Predictions of a model fitted to DFT (not simulated directly):

We ran ML-HSE06 on the Nb_Zr defect in barium zirconium oxide (Ba2Zr7O16) in R-3, no. 148 (remark: further charges may be stable) and found that its trap level E_t − E_v (0/1-) is 4.70 eV.
When the Li_Zn defect in Zn6CdSe2S5 in Pnnm, no. 58 is calculated with ML-r²SCAN with HSE06 band edges (remark: further charges may be stable), the trap level E_t − E_v (0/1-) is 0.25 eV.
We ran ML-HSE06 on the Mn_Sc defect in yttrium scandium oxide (Y3ScO6) in Cmc21, no. 36 (remark: further charges may be stable) and found that its trap level E_t − E_v (0/1-) is 2.58 eV.
We ran ML-r²SCAN+rVV10 with HSE06 band edges on the As_Se defect in diyttrium triselenide in Fddd, no. 70 (remark: further charges may be stable) and found that its trap level E_t − E_v (0/1-) is 0.82 eV.